Estimated by a model fitted to DFT

ML-r²SCAN+rVV10 run on hexagonal Ru (10-10) grown on orthorhombic Ir2Si (100) finished: work of separation W_sep = 5.08 J m⁻²
ML-r²SCAN+rVV10 run on orthorhombic PdGe (011) grown on rhombohedral SnSb2Te4 (0001) (remark: this method failed a lab check: work of separation) finished: work of separation W_sep = 0.59 J m⁻²
ML-r²SCAN+rVV10 run on hexagonal AlB2 (0001) grown on rhombohedral NaHoS2 (0001) (remark: this method failed a lab check: work of separation) finished: work of separation W_sep = 0.46 J m⁻²
ML-r²SCAN+rVV10 run on Ce(001) on LiGaO2(010) (β-NaFeO2 structure) (remark: this method failed a lab check: a work of adhesion's change between two substrates) finished: work of separation W_sep = 2.36 J m⁻²
ML-r²SCAN+rVV10 run on cubic SrTl (110) grown on full-Heusler Co2MnAl (110) finished: work of separation W_sep = 2.31 J m⁻²
ML-r²SCAN+rVV10 run on TiSi2 (010) (Cmcm) grown on cubic Laves phase LuIr2 (110) finished: work of separation W_sep = 4.87 J m⁻²
ML-r²SCAN+rVV10 run on Fm-3m Co2FeSi(110) on P63/mcm Zr5Si3(10-10) finished: work of separation W_sep = 3.87 J m⁻²
ML-r²SCAN+rVV10 run on Fm-3m Al(110) on P63/mmc Sr(0001) finished: work of separation W_sep = 1.64 J m⁻²
ML-r²SCAN+rVV10 run on Sb (0001)/VC (110) (remark: this method has passed no lab check, and failed one on pairs that react) finished: work of separation W_sep = 1.48 J m⁻²
ML-r²SCAN+rVV10 run on B32 LiGa (111) grown on cubic NbN (100) finished: work of separation W_sep = 1.45 J m⁻²
ML-r²SCAN+rVV10 run on cubic AlSb (110) grown on anti-K2NiF4-type Ca4P2O (001) finished: work of separation W_sep = 0.65 J m⁻²
ML-r²SCAN+rVV10 run on rhombohedral Ni3Se2 (10-11) grown on orthorhombic KCuO2 (010) (remark: this method failed a lab check: work of separation) finished: work of separation W_sep = 0.24 J m⁻²
ML-r²SCAN+rVV10 run on cubic Laves phase YNi2 (111) grown on cubic LiI (100) (remark: this method failed a lab check: work of separation) finished: work of separation W_sep = 0.95 J m⁻²
ML-r²SCAN+rVV10 run on hexagonal NbSi2 (10-10) grown on hexagonal C (0001) finished: work of separation W_sep = 0.76 J m⁻²
ML-r²SCAN+rVV10 run on monoclinic Ti8Se3 (001) grown on cubic NaCl (110) (remark: this method failed a lab check: work of separation) finished: work of separation W_sep = 0.71 J m⁻²
ML-r²SCAN+rVV10 run on β-Ta2N (0001) grown on body-centered cubic Na (110) finished: work of separation W_sep = 1.57 J m⁻²